Approximate values from a learned model for real and hypothetical materials:

ML-r2SCAN run on AlAu3Mg3 (Cmmm, no. 65) finished: product of resistivity and mean free path = 12.9 ×10⁻¹⁶ Ω m²
ML-r2SCAN run on AlPtPdTa (F-43m, no. 216) finished: product of resistivity and mean free path = 12.3 ×10⁻¹⁶ Ω m²
ML-r2SCAN run on PdZnAlSc2 (R-3m, no. 166) finished: product of resistivity and mean free path = 18.0 ×10⁻¹⁶ Ω m²
ML-r2SCAN run on Rb6S2F (C2/m, no. 12) finished: product of resistivity and mean free path = 161 ×10⁻¹⁶ Ω m²
ML-r2SCAN+rVV10 run on CeY3S8 (R-3m, no. 166) finished: product of resistivity and mean free path = 115 ×10⁻¹⁶ Ω m²
ML-r2SCAN run on Au2SiBi (Pmmn, no. 59) finished: product of resistivity and mean free path = 12.9 ×10⁻¹⁶ Ω m²
ML-r2SCAN run on Ga5Ag2MoRh4 (Immm) finished: product of resistivity and mean free path = 20.0 ×10⁻¹⁶ Ω m²
ML-r2SCAN run on InY4Se3 (C2/m, no. 12) finished: product of resistivity and mean free path = 24.2 ×10⁻¹⁶ Ω m²
ML-r2SCAN run on Cr4CuS8 (F-43m, no. 216) finished: product of resistivity and mean free path = 32.9 ×10⁻¹⁶ Ω m²
ML-r2SCAN run on W7MoCoMnZr (P4/mmm, no. 123) finished: product of resistivity and mean free path = 14.3 ×10⁻¹⁶ Ω m²
ML-r2SCAN run on BaPd2Sb2 (P4/nmm) finished: product of resistivity and mean free path = 18.1 ×10⁻¹⁶ Ω m²
ML-r2SCAN run on Cr8PO3S4 (I4/mmm, no. 139) finished: product of resistivity and mean free path = 34.3 ×10⁻¹⁶ Ω m²
ML-r2SCAN run on ErCdSn (P63mc) finished: product of resistivity and mean free path = 36.7 ×10⁻¹⁶ Ω m²
ML-r2SCAN run on Co7Mn2Sc3 (R-3m, no. 166) finished: product of resistivity and mean free path = 16.9 ×10⁻¹⁶ Ω m²
ML-r2SCAN run on ZnTl3C (Pmmm, no. 47) finished: product of resistivity and mean free path = 19.9 ×10⁻¹⁶ Ω m²
ML-r2SCAN run on TiYSi2 (Amm2, no. 38) finished: product of resistivity and mean free path = 22.0 ×10⁻¹⁶ Ω m²